Estimates, from a fitted model

# ML-estimated fundamental gap [eV]; ML-estimated modulus of compression [GPa]; ML-estimated thermal conductivity [W/(m K)]
Cs2TiI2Cl4: 1.4, 12, 0.46
As2BiCeO8: 3.1, 100, 2.4
BeCdSe3Zn: 2.8, 68, 2.0
Li2YRh3O7: 1.9, 130, 4.1
Ga1.7Cu0.8O2.2: 2.2, 130, 5.5
BeBr2O2Sr2: 5.5, 48, 1.6
Cd5GaInTe8: 1.4, 34, 1.2
As1.4Bi0.6O3: 3.2, 33, 1.2